compound & symmetry & system & functional & remark & result \\
\hline
Pm-3m YPt3(110) on R-3m RbDyS2(0001) & - & - & ML-r²SCAN+rVV10 with HSE06 band edges & this method failed a lab check; 4f levels left out & n-type Schottky barrier height 2.66 eV \\
rhombohedral RbDyO$_{2}$ (10$\bar{1}$4) covered by cubic Si (110) & - & - & ML-r²SCAN+rVV10 with HSE06 band edges & 4f levels left out & valence band offset E$_{v}$(Si) − E$_{v}$(RbDyO$_{2}$) 2.59 eV \\
Ba$_{7}$Mg$_{2}$N$_{6}$ & C2/m, #12 & - & ML-r²SCAN+U & - & estimated E$_{gap}$ 0.67 eV \\
P4/nmm SnO(001) on C2/c Y2MoO6(100) & - & - & ML-r²SCAN+rVV10 with HSE06 band edges & - & valence band offset E$_{v}$(SnO) − E$_{v}$(Y$_{2}$MoO$_{6}$) 2.44 eV \\
Ba$_{2}$LaTaO$_{6}$ & P2$_{1}$/c, #14 & point defect $\mathrm{Cs_{Ba}}$ & ML-r²SCAN with HSE06 band edges & further charges may be stable & (+/0) charge transition level above the VBM 0.97 eV \\
K$_{3}$CeNp$_{2}$S$_{6}$(112) slab & C2/m, #12 & - & ML-r²SCAN+rVV10 & - & surface energy per unit area 0.58 J/m^2 \\
ThNCl (2L) & - & - & ML-r²SCAN+rVV10 & this method failed a lab check & work of separation W$_{sep}$ 0.422 J/m^2 \\
glassy Ge$_{56}$Mg$_{11}$S$_{11}$Se$_{22}$ & - & - & ML-r²SCAN+D3 & a learned potential made the glass & estimated E$_{gap}$ (excl. tail states) 1.47 eV \\
Hf$_{6}$ZrTiCo$_{3}$Rh$_{9}$ & Pmma, #51 & - & ML-r²SCAN, from the Fermi surface & - & average plasma frequency 3.25 eV \\
Ca$_{6}$Zn$_{2}$N & P321, #150 & - & ML-HSE06 & - & estimated E$_{gap}$ 0.00 eV \\
tin in aluminum at 650 K & - & - & ML-r²SCAN & - & intergranular segregation free energy -0.66 eV \\
RhNbIn$_{2}$ & Fm$\bar{3}$m, #225 & neutral point defect $\mathrm{V_{Nb}}$, at the Nb-rich extreme & ML-r²SCAN & - & formation enthalpy -0.38 eV \\
Ba$_{5}$P$_{4}$(301) slab & Pnma, #62 & from the bulk band edges & ML-HSE06 & - & E$_{vac}$ − E$_{VBM}$ 2.78 eV \\
Im-3m Ta(111) on P4/nmm Bi2OS2(001) & - & - & ML-r²SCAN+rVV10 with HSE06 band edges & this method failed a lab check & n-type Schottky barrier height -0.36 eV \\
orthorhombic ZrSi (111)/tetragonal KrF$_{2}$ (101) interface & - & - & ML-r²SCAN+rVV10 with HSE06 band edges & this method failed a lab check & n-type Schottky barrier height 0.71 eV \\
Li7VN4 & P-43m & - & ML-r²SCAN & - & heat of formation -0.86 eV atom⁻¹ \\
BaZn$_{2}$B$_{12}$As$_{3}$P$_{11}$ & P$\bar{1}$, #2 & - & an ML model of an optimally tuned hybrid with spin-orbit coupling & - & estimated E$_{gap}$ 1.31 eV \\
TiS & P63/mmc & (10-14) surface & ML-r²SCAN & - & E$_{ads}$(S) from r2SCAN -2.27 eV \\
yttrium pyrosilicate (Y$_{2}$Si$_{2}$O$_{7}$) & P2$_{1}$/m, #11 & point defect $\mathrm{Hf_{Y}}$ & ML-HSE06 & further charges may be stable & acceptor ionization energy (0/-) 6.61 eV \\
BaY$_{2}$ZnTe$_{5}$ & I4/mcm, #140 & point defect $\mathrm{Y_{Ba}}$, growth conditions giving the lowest defect formation energy & ML-r²SCAN with HSE06 band edges & further charges may be stable & E$_{form}$ (E$_{F}$ at midgap) 1.09 eV \\
CsHfSe$_{2}$F & P2$_{1}$/m, #11 & Cs vacancy hopping, ion charge: 1, path: the easiest & ML-r²SCAN+rVV10 on a learned potential's paths & - & E$_{m}$ 0.66 eV \\
Rb2YBiSe4 & P2/m & (101) surface & ML-r²SCAN & - & E$_{vac}$ − E$_{VBM}$ 4.50 eV \\
graphite/1L-GaTe junction & - & - & ML-r²SCAN+rVV10 & - & unrelaxed work of separation W$_{sep}$ 0.26 J/m^2 \\
Cu3Au(111) on ZnWO4(010) (wolframite structure) & - & - & ML-r²SCAN+rVV10 with HSE06 band edges & - & n-type Schottky barrier height 0.77 eV \\
ScPt$_{5}$Si(113) slab & P4/mmm, #123 & - & ML-r²SCAN & - & vacuum work function 5.05 eV \\
film of tetragonal InGaSb$_{2}$ (100) [zincblende (110)] on trigonal Pr$_{2}$O$_{2}$S (0001) & - & - & ML-r²SCAN+rVV10 & this method failed a lab check & W$_{sep}$ 0.44 J/m^2 \\
SrO (110) (rock salt type) covered by V (110) & - & - & ML-r²SCAN+rVV10 with HSE06 band edges & - & n-type Schottky barrier height 0.50 eV \\
Fm-3m Rh(100) on F-43m BAs(110) & - & - & ML-r²SCAN+rVV10 with HSE06 band edges & this method failed a lab check & n-type Schottky barrier height 1.35 eV \\
Al$_{4}$Co$_{3}$Ge$_{8}$ & Fm$\bar{3}$m, #225 & - & ML-r²SCAN & - & estimated E$_{gap}$ 0.00 eV \\
CaY2Si2 & P4/mbm & (210) surface & ML-r²SCAN & - & E$_{ads}$(H) from r2SCAN -1.12 eV \\
Pd$_{2}$TiSn(111) slab & Fm$\bar{3}$m, #225 & - & ML-r²SCAN & - & vacuum work function 4.77 eV \\
LaPt2 on AlSb(001) & - & - & ML-r²SCAN with HSE06 band edges & this method failed a lab check & n-type Schottky barrier height 0.77 eV \\